tetragonal TaAs4O8Cl [P4mm, no. 99] by ML-HSE06 => electronic dielectric constant 3.65
tetragonal rubidium calcium mercury fluoride Rb2CaHgF6 [P4/mcc, no. 124] by ML-r²SCAN => high-frequency dielectric constant ε∞ (r2SCAN) 2.31
orthorhombic scandium hafnium oxide Sc2HfO5 [Cmcm, no. 63] by ML-r²SCAN => electronic dielectric constant 3.86
monoclinic Ba2GaSbO6 [Pm, no. 6] by ML-HSE06 => electronic dielectric constant 3.97
CeN2 [C2/c] by ML-HSE06 => electronic dielectric constant 12.1
monoclinic copper platinum tungsten oxide CuPtWO6 [Pc, no. 7] by ML-r²SCAN => electronic dielectric constant 8.7
CaZn2Se3 [Cc] by ML-r²SCAN => electronic dielectric constant 5.41
tetragonal potassium gadolinium telluride K9GdTe6 [I4/m, no. 87] by ML-HSE06 => electronic dielectric constant 3.73
CsFeF3 [R3] by ML-HSE06 => electronic dielectric constant 2.41
monoclinic mercury bismuth selenide Hg3BiSe3 [Cm, no. 8] by ML-r²SCAN and r²SCAN+rVV10 => electronic dielectric constant 12.1
trigonal barium zinc arsenide BaZn2As2 [P-3m1, no. 164] by ML-r²SCAN => high-frequency dielectric constant ε∞ (r2SCAN) 11.9
cubic MgMnNbVO7 [Fd-3m, no. 227] by ML-r²SCAN => electronic dielectric constant 5.50
monoclinic rubidium silver palladium selenide RbAgPdSe2 [P2_1/m, no. 11] by ML-r²SCAN => high-frequency dielectric constant ε∞ (r2SCAN) 9.3
rhombohedral sodium scandium vanadium oxide Na3Sc3VO8 [R-3m, no. 166] by ML-r²SCAN+U and PBEsol+U => electronic dielectric constant 4.08
triclinic strontium indium chromium oxide Sr3InCrO6 [P-1, no. 2] by ML-r²SCAN+U and HSE06 => electronic dielectric constant 3.83
orthorhombic Ga2SiO5 [Imm2, no. 44] by ML-r²SCAN => high-frequency dielectric constant ε∞ (r2SCAN) 3.03
RaBe3O4 [P-62c] by ML-HSE06 => electronic dielectric constant 3.12
Li2Mn3Cu3AgO12 [P1] by ML-HSE06 => electronic dielectric constant 6.41
triclinic CsSbO(OH)4 [P-1, no. 2] by ML-r²SCAN => high-frequency dielectric constant ε∞ (r2SCAN) 2.59
Sb3AsS4Br4 [P1] by ML-HSE06 => electronic dielectric constant 6.19
LuAl3O6 [Pmm2] by ML-r²SCAN => high-frequency dielectric constant ε∞ (r2SCAN) 3.42
monoclinic RaSrAc4Mo2O12 [P2_1, no. 4] by ML-r²SCAN => high-frequency dielectric constant ε∞ (r2SCAN) 4.83
monoclinic AlB3O6 [C2/m, no. 12] by ML-r²SCAN => high-frequency dielectric constant ε∞ (r2SCAN) 2.67
triclinic Sr6MoPN5 [P1, no. 1] by ML-HSE06 => electronic dielectric constant 5.72